Machine-learning estimates for possibly hypothetical materials.

Q: What does ML-r²SCAN give for Sr3FeNb2O9 in P-3m1?
A: The heat of formation is -2.98 eV/atom.